Estimates from a network trained on simulations for known or invented materials (not simulated directly):

We ran ML-r2SCAN on amorphous SiO<sub>2</sub>/HfO<sub>2</sub> with a mixed-oxide dipole layer (75% Yb, 25% Ga) (remark: a learned potential made the glass; this method failed a lab check; the HfO2 is largely crystalline) and found that its V<sub>t</sub> shift is -0.182 V. We ran ML-r2SCAN on amorphous SiO2/HfO2 with an oxide layer of 75% Ge and 25% W (remark: a learned potential made the glass; this method failed a lab check; the HfO2 is largely crystalline) and found that its V<sub>t</sub> shift is -0.161 V. We ran ML-r2SCAN on amorphous SiO<sub>2</sub>/HfO<sub>2</sub> with a mixed-oxide dipole layer (50% La, 50% Sm) (remark: a learned potential made the glass; this method failed a lab check; the HfO2 is largely crystalline) and found that its V<sub>t</sub> shift is -0.580 V. We ran ML-r2SCAN on amorphous SiO<sub>2</sub>/HfO<sub>2</sub> with a mixed-oxide dipole layer (75% Zr, 25% Nb) (remark: a learned potential made the glass; this method failed a lab check; the HfO2 is largely crystalline) and found that its V<sub>t</sub> shift is -0.087 V. When SiO<sub>2</sub>/HfO<sub>2</sub> (amorphous, oxide dipole layer with Dy/Zr = 50/50, Dy + Zr dose: 3.6×10¹⁴ atoms/cm²) is calculated with ML-r2SCAN (remark: a learned potential made the glass; this method failed a lab check; the HfO2 is largely crystalline), the V<sub>t</sub> shift is -0.233 V. We ran ML-r2SCAN on amorphous SiO<sub>2</sub>/HfO<sub>2</sub> with a mixed-oxide dipole layer (50% In, 50% Te) (remark: a learned potential made the glass; this method failed a lab check; the HfO2 is largely crystalline) and found that its V<sub>t</sub> shift is -0.430 V. We ran ML-r2SCAN on amorphous SiO<sub>2</sub>/HfO<sub>2</sub> with a mixed-oxide dipole layer (50% Mg, 50% In) (remark: a learned potential made the glass; this method failed a lab check; the HfO2 is largely crystalline) and found that its V<sub>t</sub> shift is -0.264 V. When amorphous SiO<sub>2</sub>/HfO<sub>2</sub> with a mixed-oxide dipole layer (50% Dy, 50% Ti) is calculated with ML-r2SCAN (remark: a learned potential made the glass; this method failed a lab check; the HfO2 is largely crystalline), the V<sub>t</sub> shift is -0.193 V. When amorphous SiO<sub>2</sub>/HfO<sub>2</sub> with a mixed-oxide dipole layer (50% B, 50% Bi) is calculated with ML-r2SCAN (remark: a learned potential made the glass; this method failed a lab check; the HfO2 is largely crystalline), the V<sub>t</sub> shift is -0.603 V. We ran ML-r2SCAN on amorphous SiO<sub>2</sub>/HfO<sub>2</sub> with a mixed-oxide dipole layer (50% Mg, 50% Y) (remark: a learned potential made the glass; this method failed a lab check; the HfO2 is largely crystalline) and found that its V<sub>t</sub> shift is -0.371 V. When amorphous SiO<sub>2</sub>/HfO<sub>2</sub> with a mixed-oxide dipole layer (75% Ta, 25% Zr) is calculated with ML-r2SCAN (remark: a learned potential made the glass; this method failed a lab check; the HfO2 is largely crystalline), the V<sub>t</sub> shift is -0.155 V. We ran ML-r2SCAN on a-SiO<sub>2</sub>/NdO_x/a-HfO<sub>2</sub> (3.6×10¹⁴ Nd atoms/cm² in the interlayer) (remark: a learned potential made the glass; this method failed a lab check; the HfO2 is largely crystalline) and found that its V<sub>t</sub> shift is -0.574 V. When a-SiO<sub>2</sub>/PO_x/a-HfO<sub>2</sub> (10.9×10¹⁴ P atoms/cm² in the interlayer) is calculated with ML-r2SCAN (remark: a learned potential made the glass; this method failed a lab check; the HfO2 is largely crystalline), the V<sub>t</sub> shift is -0.478 V. When amorphous SiO<sub>2</sub>/HfO<sub>2</sub> with a mixed-oxide dipole layer (75% Ba, 25% Rb) is calculated with ML-r2SCAN (remark: a learned potential made the glass; this method failed a lab check; the HfO2 is largely crystalline), the V<sub>t</sub> shift is -1.555 V. We ran ML-r2SCAN on amorphous SiO<sub>2</sub>/HfO<sub>2</sub> with a mixed-oxide dipole layer (75% Sm, 25% Hg) (remark: a learned potential made the glass; this method failed a lab check; the HfO2 is largely crystalline) and found that its V<sub>t</sub> shift is -0.720 V. When amorphous SiO<sub>2</sub>/HfO<sub>2</sub> with a mixed-oxide dipole layer (75% Pa, 25% Cs) is calculated with ML-r2SCAN (remark: a learned potential made the glass; this method failed a lab check; the HfO2 is largely crystalline), the V<sub>t</sub> shift is -0.568 V. When amorphous SiO<sub>2</sub>/HfO<sub>2</sub> with a mixed-oxide dipole layer (75% Ba, 25% Th) is calculated with ML-r2SCAN (remark: a learned potential made the glass; this method failed a lab check; the HfO2 is largely crystalline), the V<sub>t</sub> shift is -1.148 V. When amorphous SiO2/HfO2 with an oxide layer of 75% Y and 25% Tl is calculated with ML-r2SCAN (remark: a learned potential made the glass; this method failed a lab check; the HfO2 is largely crystalline), the V<sub>t</sub> shift is -0.619 V. When amorphous SiO<sub>2</sub>/HfO<sub>2</sub> with a mixed-oxide dipole layer (75% Sm, 25% Zr) is calculated with ML-r2SCAN (remark: a learned potential made the glass; this method failed a lab check; the HfO2 is largely crystalline), the V<sub>t</sub> shift is -0.396 V. When amorphous SiO<sub>2</sub>/HfO<sub>2</sub> with a mixed-oxide dipole layer (50% Ca, 50% Ti) is calculated with ML-r2SCAN (remark: a learned potential made the glass; this method failed a lab check; the HfO2 is largely crystalline), the V<sub>t</sub> shift is -0.442 V. When amorphous SiO<sub>2</sub>/HfO<sub>2</sub> with a mixed-oxide dipole layer (75% Sn, 25% C) is calculated with ML-r2SCAN (remark: a learned potential made the glass; this method failed a lab check; the HfO2 is largely crystalline), the V<sub>t</sub> shift is -0.082 V. We ran ML-r2SCAN on amorphous SiO<sub>2</sub>/HfO<sub>2</sub> with a mixed-oxide dipole layer (75% Ti, 25% La) (remark: a learned potential made the glass; this method failed a lab check; the HfO2 is largely crystalline) and found that its V<sub>t</sub> shift is -0.219 V. We ran ML-r2SCAN on amorphous SiO<sub>2</sub>/HfO<sub>2</sub> with a mixed-oxide dipole layer (50% B, 50% Be) (remark: a learned potential made the glass; this method failed a lab check; the HfO2 is largely crystalline) and found that its V<sub>t</sub> shift is 0.005 V. When amorphous SiO<sub>2</sub>/HfO<sub>2</sub> with a mixed-oxide dipole layer (75% Al, 25% Y) is calculated with ML-r2SCAN (remark: a learned potential made the glass; this method failed a lab check; the HfO2 is largely crystalline), the V<sub>t</sub> shift is -0.021 V. When amorphous SiO<sub>2</sub>/HfO<sub>2</sub> with a mixed-oxide dipole layer (75% V, 25% Te) is calculated with ML-r2SCAN (remark: a learned potential made the glass; this method failed a lab check; the HfO2 is largely crystalline), the V<sub>t</sub> shift is -0.474 V. We ran ML-r2SCAN on amorphous SiO<sub>2</sub>/HfO<sub>2</sub> with a mixed-oxide dipole layer (50% Al, 50% P) (remark: a learned potential made the glass; this method failed a lab check; the HfO2 is largely crystalline) and found that its V<sub>t</sub> shift is -0.103 V. We ran ML-r2SCAN on amorphous SiO<sub>2</sub>/HfO<sub>2</sub> with a mixed-oxide dipole layer (50% La, 50% Ga) (remark: a learned potential made the glass; this method failed a lab check; the HfO2 is largely crystalline) and found that its V<sub>t</sub> shift is -0.363 V. When amorphous SiO<sub>2</sub>/HfO<sub>2</sub> with a mixed-oxide dipole layer (75% La, 25% Mo) is calculated with ML-r2SCAN (remark: a learned potential made the glass; this method failed a lab check; the HfO2 is largely crystalline), the V<sub>t</sub> shift is -0.517 V. When amorphous SiO<sub>2</sub>/HfO<sub>2</sub> with a mixed-oxide dipole layer (75% Li, 25% P) is calculated with ML-r2SCAN (remark: a learned potential made the glass; this method failed a lab check; the HfO2 is largely crystalline), the V<sub>t</sub> shift is -0.783 V. We ran ML-r2SCAN on amorphous SiO<sub>2</sub>/HfO<sub>2</sub> with a mixed-oxide dipole layer (75% Ce, 25% Ac) (remark: a learned potential made the glass; this method failed a lab check; the HfO2 is largely crystalline) and found that its V<sub>t</sub> shift is -0.512 V. We ran ML-r2SCAN on amorphous SiO2/HfO2 with an oxide layer of 75% Yb and 25% Eu (remark: a learned potential made the glass; this method failed a lab check; the HfO2 is largely crystalline) and found that its V<sub>t</sub> shift is -0.302 V. When amorphous SiO<sub>2</sub>/HfO<sub>2</sub> with a mixed-oxide dipole layer (75% Dy, 25% Lu) is calculated with ML-r2SCAN (remark: a learned potential made the glass; this method failed a lab check; the HfO2 is largely crystalline), the V<sub>t</sub> shift is -0.346 V.